Machine-learning estimates for possibly hypothetical materials (not calculations):

Q: What does ML-HSE06 give for K₂CdAg₃SbBr₈ (P1)?
A: The estimated energy gap is 2.2 eV.

Q: What does ML-HSE06 give for IrO₃ (R3̄c)?
A: The estimated energy gap is 0.0 eV.

Task: estimate the ML-HSE06 result for V₄InO₈ (I4̄m2).
Answer: estimated energy gap 1.5 eV

Q: What does ML-HSE06 give for Na₂TaPN₄ (I4̄)?
A: The estimated energy gap is 4.3 eV.

Task: estimate the ML-HSE06 result for AgGaSi2As4 (I-4).
Answer: estimated energy gap 1.1 eV

Q: What does ML-DD-r2SCANH give for Zn2Mg(CO3)3 (Cc)?
A: The estimated energy gap is 8.5 eV.

Task: estimate the ML-GW (G₀W₀@r2SCAN) result for SnGe₂O₆ (C2/c).
Answer: estimated energy gap 5.3 eV

Q: What does ML-HSE06 give for NH₄V(NH₃)O(TaO₄) (P2₁)?
A: The estimated energy gap is 3.7 eV.

Q: What does ML-GW (G₀W₀@r2SCAN) give for Sr₃Ca₃Cr₂N₆ (Cmcm)?
A: The estimated energy gap is 0.8 eV.

Q: What does ML-HSE06 give for ZrNi₂Ir₂Br₁₅ (P6̄m2)?
A: The estimated energy gap is 0.0 eV.

Task: estimate the ML-HSE06 result for FeMoIrO₆ (C2/m).
Answer: estimated energy gap 0.7 eV

Q: What does ML-HSE06 give for BeZnSi₂S₆ (I4̄2d)?
A: The estimated energy gap is 3.9 eV.

Q: What does ML-HSE06 give for TaHg8As7P8 (P-1)?
A: The estimated energy gap is 0.2 eV.

Task: estimate the ML-HSE06 result for YAsSe (P4/nmm).
Answer: estimated energy gap 0.0 eV

Q: What does ML-HSE06 give for BaCdIn₃B₁₆C₂ (P1)?
A: The estimated energy gap is 0.0 eV.

Task: estimate the ML-HSE06 result for SrAuGeSi₂ (I4mm).
Answer: estimated energy gap 0.0 eV